Values estimated by a neural network for materials that may not exist

When amorphous Lu0.9Al0.1O1.5 on GaN is calculated with ML-r2SCAN with hybrid band edges (remark: a learned potential made the glass; this method failed a lab check), the electron barrier height is 1.44 eV.